# Surrogate-model predictions for possibly hypothetical materials

## cubic Cr(110)/monoclinic AlGa3N4(010) [wurtzite (11-20)] interface
ML-r²SCAN+rVV10 with HSE06 band edges results
remark: this method failed a lab check
n-SBH: 1.10 eV

## cubic Ta(110)/tetragonal CuInS2(110) interface
ML-r²SCAN+rVV10 with HSE06 band edges results
remark: this method failed a lab check
n-SBH: -0.06 eV

## P63/mmc Ti(0001) on Cmcm Sr3Sn2O7(100)
ML-r²SCAN+rVV10 with HSE06 band edges results
remark: this method failed a lab check
n-SBH: -0.25 eV

## Pmmn Cu3Al(001) on I4/mmm SnF4(001)
ML-r²SCAN+rVV10 with HSE06 band edges results
remark: this method failed a lab check
n-SBH: 0.01 eV